Machine-learning estimates, not calculations

We ran ML-predicted r2SCAN+rVV10 on Rb₂HgO₂(001) [I4/mmm] covered by HfSiO₄(110) [I4₁/amd] and found that its work of separation is 0.3 J/m².

We ran ML-predicted r2SCAN+rVV10 on Re(10-10) [P6₃/mmc] covered by CoGe(001) [C2/m] and found that its work of separation is 4.5 J/m².

When ZrSi(010) [Cmcm] covered by Pt(100) [Fm-3m] is calculated with ML-predicted r2SCAN+rVV10, the work of separation is 5.1 J/m².

When HfSiO₄(101) [I4₁/amd] covered by NdHg(110) [Pm-3m] is calculated with ML-predicted r2SCAN+rVV10 (remark: this method failed a lab check: work of separation), the work of separation is 2 J/m².

We ran ML-predicted r2SCAN+rVV10 on P6422 TaSi2(0001) on F-43m ZnSe(111)A (remark: this method failed a lab check: work of separation) and found that its work of separation is 1.2 J/m².

We ran ML-predicted r2SCAN+rVV10 on Ru(0001) [P6₃/mmc] covered by NiB(111) [Cmcm] and found that its work of separation is 4.5 J/m².

We ran ML-predicted r2SCAN+rVV10 on the interface between Ir(111) and C-terminated Ti₃AlC(111) (antiperovskite type) (remark: this method has passed no lab check, and failed one on pairs that react) and found that its work of separation is 5.1 J/m².

We ran ML-predicted r2SCAN+rVV10 on CoAsS(010) [Pca2₁] covered by Sb₂Se₃(100) [Pnma] and found that its work of separation is 0.5 J/m².